Surrogate-model predictions

compound; space group; system; theory; remark; result
silicon; -; nearest-neighbor pair of a Pd_Si substitution and arsenic in place of one silicon atom; ML-estimated HSE06; shallow levels aren't counted; (+1/0) level measured from the valence band maximum 0.55 eV
θ-Al2O3; -; Na at an Al site beside a Fe atom occupying an Al site; ML-predicted HSE06; -; binding energy (attraction positive) for Fe_Al(-1) + Na_Al(-2) → Fe_Al–Na_Al(-3) -0.93 eV
bulk 2H-MoS2; -; Se_S-Co_i complex; ML-HSE06; -; complex binding energy, Se_S(0) + Co_i(0) → Se_S–Co_i(0) -0.07 eV
β-Ga2O3; C2/m; Ag_Ga-F_O pair; ML-predicted HSE06; -; binding energy for Ag_Ga(+1) + F_O(+1) → Ag_Ga–F_O(+2) 0.16 eV
InGaZnO4; P2/m; Hf_In-Na_i pair, an ordered alloy; ML-predicted HSE06; -; neutral complex dissociation energy -0.23 eV
GaSb; F-43m; substitutional Ti on the Ga sublattice diffusing with a Ga vacancy, q = -2, zinc-blende; surrogate r2SCAN; -; diffusion barrier 1.81 eV
wurtzite GaN; -; complex of Mo occupying one Ga site and O at a site normally held by N at nearest-neighbour separation; estimated HSE06; shallow levels aren't counted; +4/+3 level relative to the VBM 0.05 eV
rutile SnO2; P42/mnm; substitutional Cd on the Sn site paired with a single Ga atom replacing Sn at nearest-neighbour distance; ML-estimated HSE06; -; binding energy (positive if they attract) (Fermi level at mid-gap) -0.07 eV
4H-SiC; -; Ge on Si's site next to Y on C's site; estimated HSE06; -; binding energy of the +1 complex 0.35 eV
ZrO2; P42/nmc; 0 state of vacancy-assisted S on O sites (with V_O), tetragonal; surrogate r2SCAN; -; activation energy for migration 3.38 eV
rock-salt MgO; -; Fe substituting for Mg with interstitial Li as its nearest neighbour; surrogate HSE06; shallow levels aren't counted; +2/+1 level relative to the VBM 2.84 eV
monoclinic HfO2; -; K on Hf's site next to P on Hf's site; ML-predicted HSE06; -; neutral binding energy 4.9 eV
zinc-blende GaAs; -; S_As–V_As complex in the 0 charge state; surrogate r2SCAN; -; migration barrier 2.55 eV
α-quartz SiO2; -; Sc(i)^+3; estimated r2SCAN; -; migration barrier 0.51 eV
c-BAs; -; C substituting for B immediately neighbouring one Y atom in place of a host B atom; estimated HSE06; shallow levels aren't counted; +1/0 charge-state transition energy above the VBM 1.4 eV
diamond-cubic Ge; Fd-3m; one Bi atom in place of a host Ge atom paired with Te occupying one Ge site at nearest-neighbour distance; estimated HSE06; shallow levels aren't counted; E(+3/+1) − E_VBM 0.24 eV